Estimated by a model fitted to DFT

* dimolybdenum boride (001)/calcium hydride chloride (001) interface: ML-predicted r2SCAN+rVV10 (remark: this method failed a lab check: work of separation) work of separation per unit area 0.57 J/m2
* neodymium monosulfide (100)/cubic cadmium sulfide (110) interface: ML-predicted r2SCAN+rVV10 (remark: this method failed a lab check: work of separation) work of separation per unit area 1.01 J/m2
* tetragonal molybdenum dioxide (001)/Pt2Te3(0001) interface: ML-predicted r2SCAN+rVV10 work of separation per unit area 0.79 J/m2
* terbium arsenide (100)/diplatinum silicide (101) interface: ML-predicted r2SCAN+rVV10 work of separation per unit area 1.76 J/m2
* zirconium silicon sulfide (001)/Fe3Al2Si4(001) interface: ML-predicted r2SCAN+rVV10 work of separation per unit area 1.61 J/m2
* I4/mmm VNi3(101) on I-42d CuInSe2(101): ML-predicted r2SCAN+rVV10 (remark: this method failed a lab check: work of separation) work of separation per unit area 2.71 J/m2
* magnesium diboride (10-11)/germanium selenide (100) interface: ML-predicted r2SCAN+rVV10 (remark: this method failed a lab check: work of separation) work of separation per unit area 0.98 J/m2
* zirconium dodecaboride (110)/indium monotelluride (110) interface: ML-predicted r2SCAN+rVV10 work of separation per unit area 1.71 J/m2
* tantalum nitride (10-10) [P-6m2]/zirconium monosulfide (001) interface: ML-predicted r2SCAN+rVV10 work of separation per unit area 1.45 J/m2
* sodium(110)/zinc aluminate (001) (spinel structure) stack: ML-predicted r2SCAN+rVV10 (remark: this method failed a lab check: a work of adhesion's change between two substrates) interface separation energy 1.14 J/m2
* titanium trialuminide (101)/zirconium digermanide (010) interface: ML-predicted r2SCAN+rVV10 work of separation per unit area 3.01 J/m2
* red lead (100)/cubic germanium telluride (110) interface: ML-predicted r2SCAN+rVV10 work of separation per unit area 0.52 J/m2